Estimated by a model fitted to DFT

With estimated r²SCAN+rVV10, we obtain for B2 SmRh (110) grown on tetragonal NbAs (103) a W_sep of 2.48 J/m².
Calculations on orthorhombic ScGe2 (021) grown on tetragonal NbP (101) with estimated r²SCAN+rVV10 yield a W_sep of 2.68 J/m².
With estimated r²SCAN+rVV10, we obtain for C40-structured VSi2 (0001) covered by In (101) (remark: this method has passed no lab check, and failed one on pairs that react) a W_sep of 1.64 J/m².
Calculations on cubic AcH2 (111) grown on rhombohedral YOF (0001) with estimated r²SCAN+rVV10 (remark: this method failed a lab check: work of separation) yield a W_sep of 0.66 J/m².
With estimated r²SCAN+rVV10, we obtain for rhombohedral Bi (0001) grown on cubic Co2MnGa (110) a W_sep of 1.24 J/m².
Calculations on P63/mmc CaIn2P2(10-12) on P212121 ZnO2H2(010) with estimated r²SCAN+rVV10 yield a W_sep of 1.08 J/m².
With estimated r²SCAN+rVV10, we obtain for delafossite PtCoO2 (0001) grown on hexagonal BaAg5 (0001) a W_sep of 3.52 J/m².
Calculations on Fm-3m Co(110) on C2/m NbAs2(001) with estimated r²SCAN+rVV10 yield a W_sep of 3.41 J/m².
Calculations on Im-3m Fe(110) on P63/mmc SrAgP(10-12) with estimated r²SCAN+rVV10 (remark: this method failed a lab check: work of separation) yield a W_sep of 2.13 J/m².
Calculations on P-3m1 Sc2C(0001) on Fm-3m AcH2(111) with estimated r²SCAN+rVV10 yield a W_sep of 1.56 J/m².
With estimated r²SCAN+rVV10, we obtain for cubic Fe4N (110) grown on hexagonal Sr (0001) a W_sep of 1.78 J/m².
Calculations on face-centered cubic Rh (111) grown on monoclinic TaSb2 (10-1) with estimated r²SCAN+rVV10 yield a W_sep of 2.7 J/m².
Calculations on cubic BaNbO3 (100) grown on tetragonal NbAs (001) with estimated r²SCAN+rVV10 yield a W_sep of 3.1 J/m².
With estimated r²SCAN+rVV10, we obtain for tetragonal ZrSiSe (001) grown on columbite-type MgNb2O6 (110) (remark: this method failed a lab check: work of separation) a W_sep of 0.37 J/m².
With estimated r²SCAN+rVV10, we obtain for rhombohedral RhF3 (01-12) grown on rhombohedral MgB9N (0001) a W_sep of 2.73 J/m².
With estimated r²SCAN+rVV10, we obtain for orthorhombic WTe2 (001) grown on cubic CoGa (110) a W_sep of 0.69 J/m².
With estimated r²SCAN+rVV10, we obtain for cubic ZrRu (110) grown on orthorhombic CaZrO3 (100) (remark: this method failed a lab check: work of separation) a W_sep of 2.24 J/m².
With estimated r²SCAN+rVV10, we obtain for cubic HoTl (110) grown on hexagonal FeSn (20-21) a W_sep of 2.05 J/m².
With estimated r²SCAN+rVV10, we obtain for rutile-type RuO2 (100) grown on orthorhombic Zr3AlN (001) a W_sep of 5.73 J/m².
Calculations on MgCu2-type ScNi2 (110) grown on orthorhombic perovskite KNbO3 (010) with estimated r²SCAN+rVV10 (remark: this method failed a lab check: work of separation) yield a W_sep of 1.69 J/m².
With estimated r²SCAN+rVV10, we obtain for P4/mbm Hf3Si2(110) on Fm-3m SnTe(110) (remark: this method failed a lab check: work of separation) a W_sep of 2.55 J/m².
Calculations on CsCl-type PrMg (110) grown on tetragonal Zr2Si (001) with estimated r²SCAN+rVV10 yield a W_sep of 2.59 J/m².
With estimated r²SCAN+rVV10, we obtain for hexagonal YGa2 (10-11) grown on tetragonal TaMoN (001) a W_sep of 1.46 J/m².
Calculations on L12 ScRh3 (111) grown on orthorhombic BeSiN2 (100) with estimated r²SCAN+rVV10 (remark: this method failed a lab check: work of separation) yield a W_sep of 3.29 J/m².
With estimated r²SCAN+rVV10, we obtain for I4/mmm Cs2HgO2(110) on R-3m Bi2Te3(0001) a W_sep of 0.26 J/m².
With estimated r²SCAN+rVV10, we obtain for tetragonal Ta5Si3 (110) grown on tetragonal Pt2Si (101) a W_sep of 4.19 J/m².
With estimated r²SCAN+rVV10, we obtain for zircon-type ZrSiO4 (110) grown on tetragonal CdZnTe2 (112) [zincblende (110)] a W_sep of 0.53 J/m².
With estimated r²SCAN+rVV10, we obtain for Fm-3m YSb(100) on Pnma Cs2S(001) (remark: this method failed a lab check: work of separation) a W_sep of 0.5 J/m².
Calculations on cubic NbO (100) grown on hexagonal AlB2 (10-11) with estimated r²SCAN+rVV10 yield a W_sep of 3.47 J/m².
With estimated r²SCAN+rVV10, we obtain for orthorhombic PtGe (001) grown on cubic RuAl (110) a W_sep of 3.06 J/m².
With estimated r²SCAN+rVV10, we obtain for hexagonal ZrB2 (0001) grown on tetragonal TiAl (101) a W_sep of 5.16 J/m².
Calculations on tetragonal ThOS (001) grown on tetragonal BaCu2O2 (001) with estimated r²SCAN+rVV10 yield a W_sep of 1.1 J/m².